Estimated by a model fitted to DFT

compound & functional & work of separation [J/m^2] \\
\hline
I4/m Hf5Te4(110) on P21/m ZrTe3(001) & ML-predicted r²SCAN+rVV10 & 0.77 \\
TiSi$_{2}$(111) (Fddd)/hexagonal WC(10$\bar{1}$0) junction & ML-predicted r²SCAN+rVV10 & 2.91 \\